Machine-learning estimates, not calculations

alpha-aluminum(III) oxide, Zr-Be pair (Zr_Al–Be_i) by estimated HSE06 hybrid DFT (remark: shallow levels aren't counted) -> donor level (+1/0) below E_c 1.89 eV
SiC (P63mc), Cu migration by the interstitial mechanism, 4H, charge 0 by estimated HSE06 hybrid DFT -> migration barrier 1.3 eV
LaAlO3 (lanthanum aluminium oxide) (R-3c), Sr interstitial migration, rhombohedral, 2+ charge state by ML-estimated r2SCAN meta-GGA -> migration barrier 1.63 eV
α-tin(II) oxide (P4/nmm), vacancy-Mn pair (V_O–Mn_i) by ML-HSE06 hybrid DFT (remark: shallow levels aren't counted) -> triple donor level (+3/+2) above E_v 0.15 eV
monoclinic hafnium(IV) oxide, interstitial Na atom next to an interstitial vanadium atom by estimated HSE06 hybrid DFT (remark: shallow levels aren't counted) -> acceptor level (0/-1) above E_v 5.32 eV
baddeleyite (zirconium(IV) oxide), P-Sr pair (P_O–Sr_Zr) by estimated HSE06 hybrid DFT -> binding energy of the complex (neutral defects, positive if bound) 4.08 eV
diamond-cubic Ge (Fd-3m), Y on Ge's site next to interstitial Li by ML-predicted HSE06 hybrid DFT -> binding energy of the complex (E_F = E_v + E_g/2, positive if bound) 0.46 eV
InP (indium monophosphide), Cd-F pair (Cd_In–F_i) by ML-predicted HSE06 hybrid DFT -> binding energy of the complex ((Cd_In–F_i) (q = 0) formed from Cd_In (q = -1) + F_i (q = +1), positive if bound) 0.46 eV
wurtzite GaN (P63mc), Ge on Ga's site next to interstitial Be by estimated HSE06 hybrid DFT -> binding energy of the complex ((Ge_Ga–Be_i) (q = +1) formed from Ge_Ga (q = +1) + Be_i (q = +2) + 2 e⁻, positive if bound) 0 eV
diamond (carbon), Bi-Mg pair (Bi_C–Mg_C) by surrogate HSE06 hybrid DFT -> binding energy of the complex (n-type limit, E_F = E_c, positive if bound) 1.22 eV
β-Ga2O3 (C2/m), Mn on Ga's site next to interstitial Ga by ML-estimated HSE06 hybrid DFT (remark: shallow levels aren't counted) -> double donor level (+2/+1) above E_v 4.15 eV
HfSiO4 (hafnium(IV) silicate) (I41/amd), B-W pair (B_Si–W_Si) by estimated HSE06 hybrid DFT (remark: shallow levels aren't counted) -> triple acceptor level (-2/-3) below E_c 0.56 eV